Estimated by a model fitted to DFT

alpha-Al2O3 [R-3c], defect pair of indium substituting for aluminum and indium substituting for aluminum by ML-estimated HSE06 hybrid DFT => Eb (neutral pair from neutral constituents, > 0 is attractive) 0.02 eV
β-Si3N4, defect pair of carbon substituting for silicon and lithium substituting for silicon by surrogate HSE06 hybrid DFT => Eb (Fermi level at the conduction band minimum, > 0 is attractive) -2.19 eV
ZB GaAs, defect pair of an arsenic antisite on the gallium site and phosphorus substituting for arsenic by ML-estimated HSE06 hybrid DFT => Eb (neutral pair from neutral constituents, > 0 is attractive) 0.44 eV
monoclinic HfO2 [P21/c], defect pair of rhenium substituting for hafnium and the sodium interstitial by ML-HSE06 hybrid DFT => Eb (Re_Hf^{0} + Na_i^{+1} ⇌ (Re_Hf-Na_i)^{+1}, > 0 is attractive) 0.19 eV
wurtzite GaN [P63mc], F on N's site next to Hf on Ga's site by ML-HSE06 hybrid DFT => Eb (F_N^{+2} + Hf_Ga^{+1} ⇌ (F_N-Hf_Ga)^{+3}, > 0 is attractive) -1.07 eV
4H-SiC, defect pair of a silicon antisite on the carbon site and a carbon vacancy by estimated HSE06 hybrid DFT => Eb (Si_C^{0} + V_C^{-2} ⇌ (Si_C-V_C)^{-2}, > 0 is attractive) 1.37 eV
diamond cubic Si [Fd-3m], defect pair of a potassium substitutional and a tellurium substitutional by ML-estimated HSE06 hybrid DFT => Eb (K_Si^{0} + Te_Si^{+2} ⇌ (K_Si-Te_Si)^{+2}, > 0 is attractive) 1.37 eV
β-Ga2O3, defect pair of phosphorus substituting for gallium and the iron interstitial by ML-estimated HSE06 hybrid DFT => Eb (P_Ga^{+2} + Fe_i^{+2} ⇌ (P_Ga-Fe_i)^{+4}, > 0 is attractive) -1.1 eV